Neither calculated nor measured, every value below is a machine-learned model's estimate of what the named method would find. Some random noise has been added.

The ML-estimated HSE06 defect-pair binding energy (all species neutral, positive for attraction) for a vacancy left by a missing Ge atom and Ta on the Si sublattice side by side in SiGe, ordered as zinc blende (the real alloy is random) is about 2.8 eV.
Here the pair binding energy for one Zn atom in an interstitial position and an interstitial Ti atom on neighbouring sites in germanium (remark: all defects neutral) is given by ML-estimated HSE06 as 1.2 eV.
Checked the ML-estimated HSE06 defect binding energy (pair and separate parts all uncharged, positive means bound) for Ge (Fd-3m) with the Na_i defect sitting right next to the vanadium interstitial and got about 0.9 eV.
Applied to one Li atom in an interstitial position attached to a vacancy decorated with one Ga on adjacent substitutional sites in germanium (remark: all defects neutral), ML-estimated HSE06 gives the binding energy of the added interstitial as about 1.49 eV.
Result for the W interstitial next to Cr occupying one Si site in Si (Fd-3m), ML-estimated HSE06 level, neutral complex binding energy: 2.32 eV.
For Si (Fd-3m) containing a single Sc interstitial and one Hf atom in an interstitial position as nearest neighbours, ML-estimated HSE06 gives the pair binding energy (neutral charge states, negative if unbound) as 1.49 eV.
If you need the neutral-pair binding energy (positive when the pair is more stable than its separate neutral parts) for a pair of adjacent defects in SiGe, ordered as zinc blende (the real alloy is random) comprising the Mg-on-Ge substitution and Ba on the Ge sublattice, ML-estimated HSE06 gives 2.3 eV.
As for a dopant-vacancy complex of composition SeV in germanium after capturing the Co interstitial, the trapping energy (energy released when the neutral cluster binds one more neutral interstitial) with ML-estimated HSE06 comes out at 3.1 eV.
The ML-estimated HSE06 trap binding energy (last interstitial only, all species neutral, positive if trapped) for an interstitial F atom added to a vacancy whose nearest neighbours include one Te in germanium is about 1.81 eV.
Density functional theory with ML-estimated HSE06 puts the neutral-pair binding energy (positive when the pair is more stable than its separate neutral parts) for the Pt interstitial adjacent to Ge substituting for Si in silicon at 0.6 eV.
Note that the ML-estimated HSE06 binding energy (separated minus paired, all defects neutral) for a complex of P substituting for Ge and one B atom in an interstitial position at nearest-neighbour separation in SiGe, ordered as zinc blende (the real alloy is random) is 1.6 eV.
For As at a site normally held by Si and Sr at a site normally held by Si side by side in SiGe (remark: all defects neutral), the ML-estimated HSE06 defect-defect binding energy is 1.22 eV.
